Predictions of a model fitted to DFT.

| compound | symmetry | system | theory | remark | result |
|---|---|---|---|---|---|
| FeV15O16 | Fmmm | - | ML-r2SCAN+U | - | bulk modulus B 190 GPa |
| CaMg(GeO3)2 | R-3 | interstitial Ca | ML-DD-RSH-CAM | further charges may be stable | (+/0) defect level above the top of the valence band 6.66 eV |
| interface of β-Al$_{0.25}$Ga$_{1.75}$O$_3$ with β-Ga$_2$O$_3$ grown on β-Al$_{1.25}$Ga$_{0.75}$O$_3$(001) | - | - | an ML model of a dielectric-dependent hybrid + spin-orbit coupling | this method failed a lab check | hole barrier from β-Al$_{0.25}$Ga$_{1.75}$O$_3$ into β-Ga$_2$O$_3$ -0.01 eV |
| interface of InP with Zn$_{0.4375}$Cd$_{0.5625}$Se grown on GaSb(001) | - | - | ML-HSE06 + spin-orbit coupling | this method failed a lab check | electron barrier from InP into Zn$_{0.4375}$Cd$_{0.5625}$Se 0.04 eV |
| amorphous Y37Al32S31 oxide | - | - | an ML model of a learned potential | - | dens. 3.77 g/cm^3 |
| Fe(110)/SrO(001) | - | - | ML-r2SCAN+rVV10 with HSE06 band edges | - | Schottky barrier to the conduction band 1.78 eV |
| BiTe2Cl6 | P-1 | (001) surface | ML-r2SCAN+rVV10 | - | ionization potential 7.12 eV |
| (10$\bar{1}$0) BaCa$_2$Y$_6$O$_{12}$ surface | P$\bar{6}$, No. 174 | - | ML-r2SCAN meta-GGA | - | specific surface energy 1.06 J m-2 |
| (02$\bar{2}$7) Cs$_2$Ba$_2$Ca$_3$H$_{12}$ surface | R$\bar{3}$, No. 148 | - | ML-r2SCAN meta-GGA | - | ionization potential 4.22 eV |
| RaCa$_5$O$_6$ | C2/m, No. 12 | - | ML-r2SCAN meta-GGA | - | bulk modulus B 102 GPa |
| Be$_9$Zn$_3$Ge$_6$Sb$_{12}$P$_4$ | I$\bar{4}$, No. 82 | - | ML-HSE06 hybrid DFT | - | predicted E$_g$ 0.86 eV |
| Mo$_3$Te$_4$(11$\bar{2}$0) contact on tetragonal BaTiO$_3$(100) | - | - | ML-r2SCAN+rVV10 with HSE06 band edges | this method failed a lab check | Schottky barrier to the conduction band 1.11 eV |
| PuThHg$_2$Bi$_4$ | P4/nmm, No. 129 | - | ML-r2SCAN meta-GGA | - | resistivity ρ at 300 K 64 micro-ohm cm |
| tetragonal GeO$_2$(100)/BaMg$_2$P$_2$(0001) heterostructure, lattice match 2 | - | - | ML-r2SCAN+rVV10 with HSE06 band edges | - | hole barrier from GeO$_2$ into BaMg$_2$P$_2$ -3.54 eV |
| TaN(10$\bar{1}$0) [P$\bar{6}$m2]/NbSe$_2$(0001) interface | - | - | ML-r2SCAN+rVV10 | this method failed a lab check | W$_{sep}$ 0.44 J m-2 |
| AmSc3Al6B2N12 | C2/c | - | ML-r2SCANh | - | ε$_{inf}$ 5.57 |
| ZrSn$_{15}$S$_{32}$ | R$\bar{3}$m, No. 166 | - | ML-r2SCAN meta-GGA | - | ε(0) 13.6 |
| Cs$_2$Co$_2$O$_3$ | R$\bar{3}$m, No. 166 | - | ML-HSE06 hybrid DFT | - | predicted E$_g$ 2.88 eV |
| Ga$_4$AgHg$_2$W$_2$Se$_{11}$ | C2/c, No. 15 | - | ML-r2SCAN meta-GGA | - | ε(0) 12.6 |
| Rb$_2$PdF$_6$ | Fm$\bar{3}$m, No. 225 | - | ML-r2SCAN meta-GGA | - | modulus of elasticity in shear 9.0 GPa |
| β-W(110) contact on Cu$_2$ZnGeSe$_4$(001) | - | - | ML-r2SCAN+rVV10 with HSE06 band edges | this method failed a lab check | Schottky barrier to the conduction band 0.37 eV |
| Mg$_2$HfO$_4$ | Fd$\bar{3}$m, No. 227 | neutral missing Mg atom (VMg), Mg-rich regime | ML-r2SCAN meta-GGA | - | formation energy E$_f$ 9.96 eV |
| KSmTe$_2$ | Cmmm, No. 65 | - | ML-r2SCAN meta-GGA | - | ion-clamped dielectric constant (r²SCAN) 6.10 |
| aluminum (Al) | - | single iridium impurity atom | ML-r2SCAN meta-GGA | - | solution energy E$_{sol}$ (elemental solute reference) -2.21 eV |
| ScNb$_2$B$_4$ | Immm, No. 71 | - | ML-r2SCAN meta-GGA | - | modulus of elasticity in shear 207 GPa |
| a-Si$_{0.74}$W$_{0.26}$O$_{2.26}$ | - | - | ML-r2SCAN with HSE06's shift | a learned potential made the glass; this method failed a lab check | predicted optical band gap (Tauc) 4.60 eV |
| interface of Si with Si$_{0.78125}$Ge$_{0.21875}$ grown on Si$_{0.5}$Ge$_{0.5}$(001) | - | - | ML-HSE06 + spin-orbit coupling | this method failed a lab check | electron barrier from Si into Si$_{0.78125}$Ge$_{0.21875}$ 0.18 eV |
| (100) CaGd$_2$F$_8$ surface | P4$_2$/n, No. 86 | from the bulk band edges | ML-HSE06 hybrid DFT | - | ionization potential 10.05 eV |
| sodium in aluminum at 550 K | - | - | ML-r2SCAN meta-GGA | - | Gibbs energy of GB segregation -0.81 eV |
| amorphous SiO2/HfO2 with an oxide layer of 50% Be and 50% Nb, at 10.9×10¹⁴ cations/cm² | - | - | ML-r2SCAN meta-GGA | a learned potential made the glass; this method failed a lab check; the HfO2 is largely crystalline | threshold-voltage change (ΔV$_{TH}$) -0.029 V |
| Dy2(SO4)3 | Pbcn | (100) surface | ML-r2SCAN meta-GGA | 4f levels left out | ionization potential 7.97 eV |
| MgEr$_3$ | P6$_3$/mmc, No. 194 | neutral missing Er atom (VEr), Er-rich regime | ML-r2SCAN meta-GGA | - | formation energy E$_f$ 1.71 eV |